All values below are estimates from a machine-learned model of what the named method would give, not calculations or measurements. Some random noise has been added.

For a system consisting of a complex of interstitial Ni and interstitial Ni (Ni_i–Ni_i) in Si, the ML-predicted HSE association energy for neutral defects (positive means attraction) is 1.1 eV.
As for interstitial N next to interstitial Pd in diamond-cubic Ge (Fd-3m), the binding energy (positive if they attract) (between neutral defects) with ML-predicted HSE comes out at 1.37 eV.
Result for Li on Si's site next to interstitial Ni in zinc-blende SiGe (F-43m, an ordered alloy), ML-predicted HSE level, binding energy of the complex (positive means attraction) for neutral defects: about 1.8 eV.
Evaluating the E_bind (> 0 is attractive) for neutral pair from neutral constituents for the (Mg_Si + S_Si) complex in Si (elemental silicon) with ML-predicted HSE gives 3.0 eV.
As for a substitutional C atom located at the Si(001)/Sb boundary (remark: an idealized interface), the interface segregation energy (lowest-energy interface site minus semiconductor bulk site) with ML-predicted r²SCAN comes out at 0.31 eV.
The ML-predicted HSE prediction for the binding energy of the complex (neutral pair from neutral constituents, isolated defects minus complex) of a complex of cobalt at an interstitial site and the oxygen vacancy in ferroelectric orthorhombic HfO2 is 1.6 eV.
